Estimated by a model fitted to DFT

[surrogate r2SCAN+rVV10] P-3m1 PtSe2(0001) on Fd-3m C(110) (remark: this method failed a lab check: work of separation): work of separation per unit area = 0.63 J/m^2